Machine-learning estimates, not calculations

## Re(0001)–La2O3(0001) (A-type sesquioxide structure) interface
ML-predicted r²SCAN+rVV10 results
remark: this method failed a lab check: a work of adhesion's change between two substrates
work of separation: 1.41 J/m²

## hexagonal Sr3GaN3(0001)/orthorhombic GeS(100)
ML-predicted r²SCAN+rVV10 results
work of separation: 0.83 J/m²